Machine-learning estimates, not calculations

## TaC (Fm-3m), Ca_C-V_C pair, rock-salt
surrogate r2SCAN results
kinetic barrier to long-range diffusion: 5.51 eV

## WS2, Cl on interstitial sites [+1], bulk 2H
surrogate r2SCAN results
kinetic barrier to long-range diffusion: 0.86 eV

## NiSi, Ti_Si bound to a nearest-neighbour Si vacancy, orthorhombic
ML-estimated r2SCAN results
diffusion barrier: 1.7 eV

## wurtzite AlN, S on N moving with a neighbouring V_N in the +4 charge state
surrogate r2SCAN results
migration energy: 3.12 eV

## Al2O3, Sb_Al–V_Al pair with charge -1, corundum
estimated r2SCAN results
diffusion barrier: 2.63 eV

## ZnO, S_int^+4, wurtzite
ML-estimated r2SCAN results
migration energy: 1.48 eV

## ZnS (F-43m), migration of interstitial cobalt, zinc-blende, charge +1
estimated r2SCAN results
migration enthalpy: 0.62 eV

## SiC (F-43m), interstitial Ni diffusion, 3C, charge +1
estimated r2SCAN results
energy barrier for diffusion (excluding formation): 1.9 eV

## garnet Y3Al5O12, interstitial N atoms in the -3 charge state
surrogate r2SCAN results
long-range migration barrier: 1.44 eV

## In2O3, Ga_In-V_In pair in charge state -3, bixbyite
estimated r2SCAN results
migration barrier: 2.12 eV

## C (Fd-3m), Au interstitial in the 0 charge state, diamond-cubic
ML-predicted r2SCAN results
long-range migration barrier: 4.51 eV

## ZrSiO4 (I41/amd), interstitial Br diffusion, zircon-type, charge +1
estimated r2SCAN results
activation energy for migration: 0.28 eV

## Y2O3 (Ia-3), F migration by the interstitial mechanism, bixbyite, charge +1
ML-r2SCAN results
migration barrier: 2.17 eV

## Cu2O (Pn-3m), +2 state of interstitial Pd atoms, cuprite
ML-HSE06 results
kinetic barrier to long-range diffusion: 0.8 eV

## litharge-type SnO, Mo_int(+2)
ML-predicted r2SCAN results
long-range migration barrier: 1.17 eV

## silicon, Fe_Si bound to a nearest-neighbour Si vacancy in the +1 charge state
surrogate r2SCAN results
hopping barrier for long-range diffusion: 1.36 eV

## HfO2, substitutional In on the Hf sublattice diffusing with a Hf vacancy [-5], polar orthorhombic
ML-predicted r2SCAN results
activation energy for migration: 2.35 eV

## ZrO2, Ta_int carrying total charge +3, monoclinic
surrogate r2SCAN results
long-range migration barrier: 2.4 eV

## cadmium telluride (F-43m), interstitial vanadium diffusion, zinc-blende, charge state +3
surrogate HSE06 results
migration barrier: 1.18 eV

## NiSi2, W_Si–V_Si pair, fluorite-type
surrogate r2SCAN results
energy barrier for diffusion (excluding formation): 2.13 eV

## α-quartz SiO2, interstitial Fe atoms, q = +3
ML-estimated HSE06 results
energy barrier for diffusion (excluding formation): 0.2 eV

## TiO2 (P42/mnm), +1 state of the F_O-V_O pair, rutile
surrogate r2SCAN results
activation energy for migration: 1.74 eV

## Si3N4 (P63/m), Pt_i in charge state +1, β-phase
surrogate r2SCAN results
migration barrier: 0.51 eV

## Sc2O3 (Ia-3), Nb migration by the interstitial mechanism, bixbyite, charge +1
surrogate r2SCAN results
migration energy: 2.11 eV